| formula | functional | remark | work of separation (WoS) [J m⁻²] |
|---|---|---|---|
| tetragonal Ti5Si4(001)/cubic ZnO(100) interface | ML-r²SCAN+rVV10 | this method failed a lab check | 2.36 |
| cubic CdF2(110)/rhombohedral RbErS2(10-14) interface, coincidence cell 2 | ML-r²SCAN+rVV10 | this method failed a lab check | 1.21 |
| trigonal MgI2(0001)/LaSi2(10-11) (P6/mmm) interface | ML-r²SCAN+rVV10 | this method failed a lab check | 0.32 |
| Pm-3m YPt3(100) on Fm-3m KH(100) | ML-r²SCAN+rVV10 | this method failed a lab check | 1.54 |
| trigonal TiTe2(0001)/B3 AlSb(110) interface | ML-r²SCAN+rVV10 | this method failed a lab check | 0.21 |
| cubic NdSe(100)/brownmillerite Ca2Al2O5(010) interface | ML-r²SCAN+rVV10 | this method failed a lab check | 1.16 |
| P6/mmm LaCu2(0001) on P213 CoSi(110) | ML-r²SCAN+rVV10 | this method failed a lab check | 3.03 |
| face-centered cubic Al(111)/tetragonal Ba2SnO4(001) interface | ML-r²SCAN+rVV10 | this method failed a lab check | 0.82 |